Learned estimates of DFT results (not first-principles results):

We ran ML-r2SCAN on a (011)-oriented Y<sub>6</sub>Te<sub>2</sub>S surface (P2<sub>1</sub>/c) and found that its work function Φ is 3.2 eV.

When a (02-21)-oriented Hf<sub>2</sub>NbZn surface (P3<sub>2</sub>) is calculated with ML-r2SCAN, the work function Φ is 3.8 eV.

When the (10-10) surface of Co15Ni2Ag (P-62m) is calculated with ML-r2SCAN, the specific surface energy is 2.1 J/m^2.

When Cs<sub>4</sub>Rb<sub>2</sub>V<sub>3</sub>Ni<sub>3</sub>S<sub>12</sub> (Cc) is calculated with ML-r2SCAN, the predicted band gap E<sub>g</sub> is 0.3 eV.

We ran ML-r2SCAN+rVV10 on a (001)-oriented C<sub>4</sub>H<sub>12</sub>AgCsN<sub>2</sub>O<sub>8</sub>S<sub>4</sub> surface (C2/c) and found that its specific surface energy is 0.2 J/m^2.

When GeP2S6 (Amm2) is calculated with ML-HSE06 with spin-orbit coupling where it matters, averaged at 300 K, over all directions, the average hole effective mass (HSE06) is 1.3 m_0.

We ran ML-DD-RSH-CAM on substitutional magnesium on the aluminum site in ordered In<sub>0.75</sub>Al<sub>0.25</sub>Sb (I-42m) (remark: further charges may be stable) and found that its E(0/−) - E<sub>VBM</sub> is 0.0 eV.

When the Na (110)/CaCd<sub>2</sub>P<sub>2</sub> (0001) interface is calculated with ML-r2SCAN+rVV10 (remark: this method failed a lab check), the interfacial work of separation is 0.8 J/m^2.

When Ca<sub>3</sub>MgSn (Cmcm) is calculated with ML-r2SCAN, the shear modulus is 21 GPa.

We ran ML-r2SCAN on a (01-1)-oriented Ni<sub>10</sub>Mo<sub>3</sub>W<sub>2</sub>O<sub>30</sub> surface (P-1) and found that its adsorption energy of NH<sub>3</sub> calculated with the r²SCAN functional is -1.5 eV.

We ran ML-r2SCAN+rVV10 on amorphous B<sub>2</sub>O<sub>3</sub>–GeO<sub>2</sub>–ZnO–Al<sub>2</sub>O<sub>3</sub> (28 mol% B<sub>2</sub>O<sub>3</sub>, 53.3 mol% GeO<sub>2</sub>, 13.3 mol% ZnO, 5.3 mol% Al<sub>2</sub>O<sub>3</sub>) (remark: a learned potential made the glass) and found that its per-atom formation energy is -2.1 eV per atom.

We ran ML-HSE06 on Ba<sub>6</sub>Te<sub>5</sub>OS<sub>15</sub> (C222<sub>1</sub>) and found that its predicted band gap E<sub>g</sub> is 1.8 eV.

When amorphous Ge<sub>13</sub>Si<sub>11</sub>Te<sub>56</sub>Se<sub>20</sub> (at.%) is calculated with ML-HSE06 (remark: a learned potential made the glass), the predicted band gap E<sub>g</sub> excluding band-tail states is 1.6 eV.

When amorphous Al<sub>24</sub>W<sub>23</sub>As<sub>53</sub> (at.%) is calculated with ML-r2SCAN (remark: a learned potential made the glass), the dielectric constant κ (static) is 16.

We ran ML-r2SCAN on the (100) surface of LiAg3Sr4Al8Te16 (I-4) and found that its specific surface energy is 0.3 J/m^2.

We ran ML-r2SCAN on HgVTeO6 (R3m) and found that its shear modulus is 46 GPa.

When a dilute Ga solute in Sn (I41/amd) is calculated with ML-r2SCAN, the enthalpy of dissolution of the solute from its elemental form is 0.3 eV.

When Sr<sub>2</sub>CoO<sub>3</sub>F (P2<sub>1</sub>3) is calculated with ML-r2SCAN+U and HSE06, the high-frequency relative permittivity is 3.8.

We ran ML-r2SCAN+rVV10 on P4/mmm NbRu(101) on Pbca HfO2(010) (remark: this method failed a lab check) and found that its interfacial work of separation is 2.8 J/m^2.

When β-AlInO3/β-Ga2O3 on β-Al0.25In0.25Ga1.5O3(010) is calculated with an ML model of a dielectric-dependent hybrid with spin–orbit coupling (remark: this method failed a lab check), the barrier height for electrons going from β-AlInO<sub>3</sub> to β-Ga<sub>2</sub>O<sub>3</sub> is -0.1 eV.

When amorphous Sb37Ge11S31Te21 is calculated with ML-r2SCAN+rVV10 (remark: a learned potential made the glass), the modulus of elasticity is 22 GPa.

We ran ML-r2SCAN on the amorphous SiO<sub>2</sub>/HfO<sub>2</sub> interface modified by an oxide layer of 75 at.% Ti and 25 at.% La on a cation basis (remark: a learned potential made the glass; this method failed a lab check; the HfO2 is largely crystalline) and found that its V<sub>th</sub> shift is -0.22 V.

We ran ML-r2SCAN+rVV10 with HSE06 band edges on a Ga<sub>2</sub>AsP (100) [zincblende (110)]/Si (100) junction, lattice match 4 and found that its barrier height for holes going from Ga<sub>2</sub>AsP to Si is -0.1 eV.

We ran ML-r2SCAN on LuLa<sub>3</sub>Te<sub>6</sub> (P2<sub>1</sub>/m) and found that its ε(0) is 18.